Machine-learning estimates, not calculations

ML-predicted r2SCAN+rVV10 predicts that a bcc Na(110)/cubic ZnAl$_2$O$_4$(110) junction (remark: this method failed a lab check: work of separation) has a work of separation of 1.21 J/m^2. ML-predicted r2SCAN+rVV10 gives a rock-salt ThSe(100)/rhombohedral Ni$_3$Se$_2$(10-11) junction a work of separation of 2 J/m^2. ML-predicted r2SCAN+rVV10 predicts that a monoclinic TaSb$_2$(20-1)/tetragonal MgF$_2$(100) junction (remark: this method failed a lab check: work of separation) has a work of separation of 0.23 J/m^2. ML-predicted r2SCAN+rVV10 predicts that a monoclinic ZrS$_3$(001)/monoclinic BiO$_2$(100) junction has a work of separation of 0.21 J/m^2. ML-predicted r2SCAN+rVV10 gives Hf(0001) bonded to WO$_3$(−101) (monoclinic tungsten trioxide structure) (remark: this method failed a lab check: a work of adhesion's change between two substrates) a work of separation of 2.36 J/m^2. ML-predicted r2SCAN+rVV10 gives a tetragonal Sn(110)/orthorhombic Zn$_2$SnO$_4$(100) [spinel (110)] junction (remark: this method failed a lab check: work of separation) a work of separation of 1.47 J/m^2. ML-predicted r2SCAN+rVV10 predicts that a cubic YSb(100)/tetragonal BPO$_4$(100) junction (remark: this method failed a lab check: work of separation) has a work of separation of 0.52 J/m^2. ML-predicted r2SCAN+rVV10 gives a hexagonal WC(11-20)/rhombohedral B$_6$P(10-11) junction (remark: this method failed a lab check: work of separation) a work of separation of 3.78 J/m^2. ML-predicted r2SCAN+rVV10 predicts that a tetragonal NbP(001)/α-Po(100) junction has a work of separation of 2.77 J/m^2. ML-predicted r2SCAN+rVV10 predicts that P63/mmc AlTi4N3(0001) on Pnma Ru4Si3(001) has a work of separation of 5.11 J/m^2. ML-predicted r2SCAN+rVV10 predicts that Fm-3m Li2S(110) on P4/nmm CaHBr(001) has a work of separation of 0.27 J/m^2. ML-predicted r2SCAN+rVV10 gives Fm-3m CdO(100) on Fm-3m PbTe(100) a work of separation of 0.72 J/m^2. ML-predicted r2SCAN+rVV10 predicts that Pm-3m LuMg(111) on 4H SiC(10-10) (remark: this method failed a lab check: work of separation) has a work of separation of 3.39 J/m^2. ML-predicted r2SCAN+rVV10 gives a trigonal TiSe$_2$(0001)/orthorhombic V$_2$MoO$_8$(010) junction (remark: this method failed a lab check: work of separation) a work of separation of 0.29 J/m^2. ML-predicted r2SCAN+rVV10 gives P63/mmc Ti(0001) on Fd-3m PrMg2(110) a work of separation of 2.69 J/m^2. ML-predicted r2SCAN+rVV10 predicts that Ca(111) bonded to N-terminated TaN(10−12) (tungsten carbide structure) (remark: this method has passed no lab check, and failed one on pairs that react) has a work of separation of 2.7 J/m^2. ML-predicted r2SCAN+rVV10 predicts that a tetragonal CoPt(001)/tetragonal BiOBr(001) junction (remark: this method failed a lab check: work of separation) has a work of separation of 0.77 J/m^2. ML-predicted r2SCAN+rVV10 predicts that a B2 HoMg(110)/cubic ScB$_{12}$(110) junction has a work of separation of 3.93 J/m^2. ML-predicted r2SCAN+rVV10 predicts that P-3m1 SrZn2As2(0001) on P-6m2 InSe(0001) has a work of separation of 0.48 J/m^2. ML-predicted r2SCAN+rVV10 gives La(001) bonded to Sn-terminated Ti$_2$SnC(0001) (211 MAX structure) (remark: this method has passed no lab check, and failed one on pairs that react) a work of separation of 2.62 J/m^2. ML-predicted r2SCAN+rVV10 predicts that a D0a TaNi$_3$(001)/fcc Ag(100) junction has a work of separation of 2.74 J/m^2. ML-predicted r2SCAN+rVV10 predicts that a kagome CoSn(0001)/orthorhombic BaCl$_2$(001) junction (remark: this method failed a lab check: work of separation) has a work of separation of 0.54 J/m^2. ML-predicted r2SCAN+rVV10 predicts that a zircon-type HfSiO$_4$(101)/cubic CdTe(110) junction has a work of separation of 0.47 J/m^2. ML-predicted r2SCAN+rVV10 gives a cubic SrHg(100)/trigonal Sm$_2$O$_2$Se(01-11) junction (remark: this method failed a lab check: work of separation) a work of separation of 1.49 J/m^2. ML-predicted r2SCAN+rVV10 predicts that a cubic TiC(100)/orthorhombic Cs$_2$Se$_3$(010) junction (remark: this method failed a lab check: work of separation) has a work of separation of 0.35 J/m^2. ML-predicted r2SCAN+rVV10 gives a hexagonal Pd$_2$Ge(10-10)/fcc Cu(100) junction a work of separation of 2.95 J/m^2. ML-predicted r2SCAN+rVV10 predicts that a tetragonal Bi$_2$O$_2$Te(103)/cubic SnF$_3$(110) junction has a work of separation of 0.45 J/m^2. ML-predicted r2SCAN+rVV10 gives a cubic Pd$_3$Sn(100)/orthorhombic Rb$_2$Se$_3$(010) junction (remark: this method failed a lab check: work of separation) a work of separation of 1.39 J/m^2. ML-predicted r2SCAN+rVV10 gives a cubic YP(100)/CsCl-type NdHg(100) junction a work of separation of 1.51 J/m^2. ML-predicted r2SCAN+rVV10 predicts that a rhombohedral KLuS$_2$(10-14)/tetragonal PrOCl(001) junction has a work of separation of 0.6 J/m^2. ML-predicted r2SCAN+rVV10 gives Pt(001) bonded to MgSiN$_2$(100) (β-NaFeO2 structure) (remark: this method failed its lab check) a work of separation of 2.51 J/m^2. ML-predicted r2SCAN+rVV10 gives a L12 NbIr$_3$(110)/ilmenite-type CaSnO$_3$(10-14) junction (remark: this method failed a lab check: work of separation) a work of separation of 2.42 J/m^2.